Learned estimates of DFT results for materials that may not exist.

When BiTlLi4Sr2O8 in No. 5 is calculated with ML-r2SCAN+U, with HSE06's ε∞, the ε_s is 15.6. When Ti3AlMg3ScSe12 in No. 148 is calculated with ML-HSE06 hybrid DFT, the ε_s is 30.2. When AlBa3Rb2O8 in No. 2 is calculated with ML-r2SCAN0, the ε_s is 10.5. We ran ML-r2SCAN meta-GGA on Pd2AgLiF6 in No. 146 and found that its ε_s is 7.7. We ran ML-r2SCAN meta-GGA on chromium dinitride in No. 194 and found that its ε_s is 23.6. When Cu2O(SO3) in P21/c is calculated with ML-r2SCAN and HSE06, the ε_s is 6.44. When NaBa3RuS6 in R-3c is calculated with ML-r2SCAN and r2SCAN+rVV10, the ε_s is 15.4. We ran ML-r2SCAN meta-GGA on K3VO(TeO3)(O2)2 in Cm and found that its ε_s is 7.5. When Ge5OSe4 in No. 147 is calculated with ML-r2SCAN and HSE06, the ε_s is 17.7. When BaMgAuSb in F-43m is calculated with ML-r2SCAN and r2SCAN+rVV10, the ε_s is 39.4. We ran ML-r2SCAN and HSE06 on Fe2Pb2OSe2F2 in No. 139 and found that its ε_s is 49.7. We ran ML-r2SCAN+U and HSE06 on BaFe3O13P3 in No. 11 and found that its ε_s is 10.7. When SnSr2TeS3 in No. 40 is calculated with ML-r2SCAN and r2SCAN+rVV10, the ε_s is 11.3. When SnTi2Li2K3F15 in No. 44 is calculated with ML-r2SCAN meta-GGA, the ε_s is 13.4. We ran ML-r2SCAN meta-GGA on TcOsBiO6 in No. 163 and found that its ε_s is 53.3. We ran ML-r2SCAN meta-GGA on Mn3PbBa3O10 in No. 36 and found that its ε_s is 22.6. We ran ML-r2SCAN meta-GGA on Al5O9Co in No. 36 and found that its ε_s is 8.2. We ran ML-r2SCAN+U, with HSE06's ε∞ on Cr2FeAgO8 in No. 164 and found that its ε_s is 12.1. When V2CrTlO7 in No. 13 is calculated with ML-r2SCAN+U and HSE06, the ε_s is 15.7. We ran ML-r2SCAN+U and HSE06 on Ga2MnF6 in No. 15 and found that its ε_s is 6.8. We ran ML-PBEsol+U on Mo2CaO4 in No. 227 and found that its ε_s is 9.9. We ran ML-r2SCAN and HSE06 on AlEr2Rb6B12H51 in No. 142 and found that its ε_s is 5.54. We ran ML-r2SCAN+U, with HSE06's ε∞ on Mo2YO6 in No. 1 and found that its ε_s is 21.6. We ran ML-r2SCANh on Ca7MgSe8 in No. 216 and found that its ε_s is 6.9.